Surrogate-model predictions

| Compound | Symmetry | Case | Method | Result |
|---|---|---|---|---|
| diamond cubic Si | Fd-3m, cubic | F interstitial adjacent to a N interstitial | surrogate HSE06 | pair binding energy (energy cost of separating the pair) for (F_i-N_i)[0] from F_i[+] + N_i[-] 2.15 eV |
| sinoite (Si2N2O) | - | Si-site C adjacent to Si-site Hf | ML-predicted HSE06 | pair binding energy (energy cost of separating the pair) for Fermi energy at the valence band edge 0.81 eV |
| alpha-quartz SiO2 | P3221 | interstitial Li next to interstitial O | ML-estimated HSE06 | pair binding energy (energy cost of separating the pair) for (Li_i-O_i)[-] from Li_i[+] + O_i[2-] 3.05 eV |
| Nb | Im-3m | O migration by the vacancy mechanism, bcc, on Nb's site, paired with a vacancy of Nb | estimated r²SCAN | migration barrier 1.01 eV |
| cubic BAs | F-43m | Nb on B's site next to interstitial F | ML-predicted HSE06 | pair binding energy (energy cost of separating the pair) for neutral defects 2.23 eV |
| orthorhombic YF3 | - | migration of the Sn interstitial, neutral | ML-estimated r²SCAN | migration barrier 0.8 eV |
| monoclinic ZrO2 | P21/c | Cl on O's site next to Sn on Zr's site | estimated HSE06 | pair binding energy (energy cost of separating the pair) for (Cl_O-Sn_Zr)[+] from Cl_O[+] + Sn_Zr[0] 0.54 eV |
| alpha-quartz GeO2 | P3121, trigonal | Ge-site Ti adjacent to a H interstitial | ML-estimated HSE06 | pair binding energy (energy cost of separating the pair) for (Ti_Ge-H_i)[+] from Ti_Ge[0] + H_i[+] 0.15 eV |